# Properties predicted by machine learning for materials that may not exist (not first-principles results)

formula  symmetry  method  ⟨ωph⟩ [cm⁻¹]
RbInSe2O8  R-3  ML-r2SCAN  373
AuCuHgGeSe4  C2  ML-r²SCAN+rVV10  131
ordered Mg0.5Cd0.5Te  Pmn21  ML-r²SCAN+rVV10  130
ordered As2Se1.5S1.5  I-4c2  ML-r²SCAN+rVV10  162
Cu2Fe  P63/mmc  ML-r2SCAN  178
KInTe2O8  R-3  ML-r2SCAN  356
Cu2Mg2Sr3As4  P-3m1  ML-r2SCAN  152
ScAcO3  Pnma  ML-r2SCAN  302
GaTlP2S6  P21  ML-r2SCAN  245
SrCa2Se3  P2  ML-r²SCAN+rVV10  141
LiNH2SO3  Pbcm  ML-r2SCAN  823
Sr2As2O7  Imma  ML-r2SCAN  365